{"formula": "Sr6P2NS", "sg": "P21/c", "case": "neutral N vacancy, N-rich", "xc": "ML-DFT (r2SCAN)", "formation energy [eV]": 2.4}
{"formula": "MgNb6Br12 (magnesium niobium bromide)", "sg": "R-3, No. 148", "case": "V(Br)^{0}, Br-rich", "xc": "ML-r2SCAN+rVV10", "formation energy [eV]": 3.4}
{"formula": "In2GaF5", "sg": "P4/mmm", "case": "neutral F vacancy, F-rich", "xc": "ML-DFT (r2SCAN)", "formation energy [eV]": 4.7}
{"formula": "Cu2CdGeS4", "sg": "Pmn21, No. 31", "case": "V(Cu)^{0}, Cu-rich", "xc": "ML-DFT (r2SCAN)", "formation energy [eV]": 0.5}
{"formula": "CrThN2", "sg": "P4/mmm", "case": "neutral N vacancy, N-rich", "xc": "ML-DFT (r2SCAN)", "formation energy [eV]": 2.6}
{"formula": "KBaCaYTe4", "sg": "Pm, No. 6", "case": "V(Te)^{0}, Te-rich", "xc": "ML-r2SCAN+rVV10", "formation energy [eV]": 4.3}
{"formula": "Ti2SnPbW2O14", "sg": "P-1, No. 2", "case": "V(O)^{0}, O-rich", "xc": "ML-DFT (r2SCAN)", "formation energy [eV]": 1.5}
{"formula": "BaNaO2 (barium sodium oxide)", "sg": "Cmcm, No. 63", "case": "V(O)^{0}, O-rich", "xc": "ML-DFT (r2SCAN)", "formation energy [eV]": 0.8}